Surrogate-model predictions

Mg(10-11) (P6₃/mmc)/CuAl(10-1) (C2/m) junction; ML-r²SCAN+rVV10; work of separation 1.88 J/m²
Pm(0001) (P6₃/mmc)/Ta₂B(101) (I4/mcm) junction; ML-r²SCAN+rVV10; work of separation 3.27 J/m²
P-62m Pd2Si(11-21) on I41/amd SrCu2O2(100); ML-r²SCAN+rVV10 (remark: this method failed a lab check: work of separation); work of separation 1.62 J/m²
Nb₃Si(110) (P4₂/n)/Li(100) (Im-3m) junction; ML-r²SCAN+rVV10; work of separation 1.89 J/m²
Ra(100) (Im-3m)/AgTaF₆(001) (P4₂/mcm) junction; ML-r²SCAN+rVV10 (remark: this method failed a lab check: work of separation); work of separation 1.86 J/m²
Cu(110) (Fm-3m)/Si(110) (Fd-3m) junction; ML-r²SCAN+rVV10 (remark: this method failed a lab check: work of separation); work of separation 2.94 J/m²
TaC(100) (Fm-3m)/As₂S₃(010) (P2₁/c) junction; ML-r²SCAN+rVV10 (remark: this method failed a lab check: work of separation); work of separation 0.59 J/m²
Cu₃Au(111) (Pm-3m)/Ti₃SiC₂(0001) (P6₃/mmc) junction; ML-r²SCAN+rVV10; work of separation 4.07 J/m²